ML estimates:

When the SnAlBa (10-12) surface in P-6m2 is calculated with ML-r2SCAN+rVV10, the work function is 3.4 eV.

We ran ML-DFT (r2SCAN) on PtNi2Ti in P4/mmm and found that its bulk modulus is 229 GPa.

When Sn2TeO6 in Pmma is calculated with ML-DFT (r2SCAN), the shear modulus is 71 GPa.

We ran ML-r2SCAN+U and HSE06 on BaNi3As2O10H2 in R-3m and found that its electronic permittivity is 3.3.

When the ScZn3N4 (10-10) surface in P3m1 is calculated with ML-DFT (r2SCAN), the surface energy is 1.1 J/m2.

We ran ML-r2SCAN, quasi-harmonic to first order on Mn2Si in Pnma and found that its mean linear thermal expansion at 300 K by r2SCAN is 14 10⁻⁶/K.

When Ni2KSe2 in I4/mmm is calculated with ML-DFT (r2SCAN), the plasma frequency is 2.4 eV.

We ran ML-r2SCAN with HSE06's shift on amorphous Zr52Hf35Zn13 oxide (remark: a learned potential made the glass; this method failed a lab check) and found that its predicted Tauc gap is 5.1 eV.

We ran ML-r2SCAN+rVV10 on Na4Al12Te4Se3S9 in R-3m and found that its mean lattice thermal conductivity with one isotope of each element at 300 K by the Boltzmann equation in r2SCAN is 4 W/(m K).

When ZnK2SiS4 in Pc is calculated with ML-r2SCAN+rVV10, the mean lattice thermal conductivity with one isotope of each element at 300 K by the Boltzmann equation in r2SCAN is 0.6 W/(m K).

When the V_P defect in BeP4 in P21/c (defect formation energy minimized over growth conditions) is calculated with ML-r2SCAN with HSE06 band edges (remark: further charges may be stable), the formation energy with Fermi level in mid gap is 2.2 eV.

We ran ML-r2SCAN+rVV10 on HfSe3(10-1) (P21/m) covered by MgTiO3(01-12) (R-3) (remark: this method failed a lab check) and found that its work of separation is 0.6 J/m².

We ran ML-DFT (r2SCAN) on Ti2PuCa3N6 in C2/m and found that its hole mass is 1.2 m_e.

When Al72O71N24S in Cm is calculated with ML-r2SCAN+rVV10, the shear modulus is 125 GPa.

When the Pt2Zr4O (112) surface in I4/mmm is calculated with ML-RPBE, the adsorption energy of S by RPBE is -3.3 eV.

When InZn2Mg in Fm-3m is calculated with ML-DFT (r2SCAN), the phonon-limited resistivity at 300 K is 7 μΩ cm.

When Ga2ZnCu9 in P4/mmm is calculated with ML-DFT (r2SCAN), the shear modulus is 48 GPa.

We ran ML-r2SCAN+rVV10 on Ca2RaF6 in C2/m (remark: without LO-TO splitting) and found that its highest zone-center phonon frequency is 444 cm-1.

We ran ML-r2SCAN+U+rVV10 and HSE06 on VRbCl3 in P63/mmc and found that its static dielectric constant is 7.

When the Ta_Be defect in chalcopyrite BeGeAs2 is calculated with ML-r2SCAN with HSE06 band edges (remark: further charges may be stable), the transition level above valence band (+1/0) is 0.9 eV.

We ran ML-r2SCAN+U on Ti2Mn2O7 in C2/m and found that its formation energy is -2.7 eV/atom.

We ran ML-DFT (r2SCAN) on CaCoPtP3O12 in R3c and found that its shear modulus is 53 GPa.

When BiAl3Sr3As2O13 in P1 (at a temperature of 300 K) is calculated with ML-r2SCAN+U, the isotopically pure lattice thermal conductivity is 1.7 W/(m K).

When bilayer Nb3SCl7 is calculated with ML-r2SCAN+rVV10 (remark: this method failed a lab check), the work of separation is 0.24 J/m².